Estimated by a model fitted to DFT

The Cd_Hf-Fe_i complex in ferroelectric orthorhombic HfO2 was studied in surrogate HSE06 (remark: shallow levels aren't counted), where its transition level below conduction band (+2/+1) equals 4.74 eV.